Surrogate-model predictions for known or invented materials.

compound & symmetry & system & method & remark & result \\
\hline
Ni$_{31}$FeO$_{32}$ & Pm$\bar{3}$m & - & ML-r2SCAN+U & - & hole mass 8.6 m_e \\
P4/mbm V3B2(100) on I-42m Ag2ZnSnS4(103) & - & - & ML-r2SCAN+rVV10 with HSE06 band edges & this method failed a lab check & electron barrier 0.42 eV \\
LaY$_4$Mg$_3$Zn$_3$InAu$_8$ & Cmcm & - & ML-r²SCAN & - & shear modulus 27.7 GPa \\
Pm-3m NbIr3(111) on P-4m2 AlGaAs2(100) [zincblende (110)] & - & - & ML-r2SCAN+rVV10 & this method failed a lab check & work of separation 3.01 J/m² \\
Zr3Fe on Ge(001) & - & - & ML-r²SCAN & - & interface energy -0.71 J/m² \\
Gd$_4$SnS$_3$ & R$\bar{3}$m & - & ML-r²SCAN & - & shear modulus 43.8 GPa \\
Ba$_{0.5}$Ca$_{0.5}$Zr$_{0.75}$Ge$_{0.25}$O$_3$/NaSbO$_3$, pseudomorphic on Ba$_{0.5}$Ca$_{0.5}$HfO$_3$(001) & - & - & an ML model of a dielectric-dependent hybrid + SOC & this method failed a lab check & hole barrier from the first layer into the second 0.02 eV \\
Tl(0001)/IrO$_2$(101) interface & - & - & ML-r2SCAN+rVV10 & this method failed a lab check & work of separation 1.58 J/m² \\
amorphous Ta53Al28La15S4 oxide & - & - & ML-HSE & a learned potential made the glass & estimated gap with tail states 4.94 eV \\
NiSbS$_2$F & P$\bar{1}$ & - & ML-r2SCAN+rVV10 & - & shear modulus 24.4 GPa \\
Y$_5$Te$_4$ & Pa$\bar{3}$ & - & ML-HSE & - & estimated band gap 0.00 eV \\
BeS & F-43m & S migration by the vacancy mechanism, charge: -2, path: the easiest & ML-HSE06 on a learned potential's paths & - & migration barrier 2.45 eV \\